| Crystal | Space group | Method | Remark | Result |
|---|---|---|---|---|
| β-Al0.75In0.5Ga0.75O3–β-Al1.25In0.25Ga0.5O3 heterointerface, coherently strained to (001)-oriented β-Al0.75Ga1.25O3 | - | an ML model of a dielectric-dependent hybrid+SOC | this method failed a lab check | band offset VBM(β-Al0.75In0.5Ga0.75O3) − VBM(β-Al1.25In0.25Ga0.5O3) 0.4 eV |
| WIrSi | Pnma | ML-r2SCAN | - | Drude plasma frequency 2.5 eV |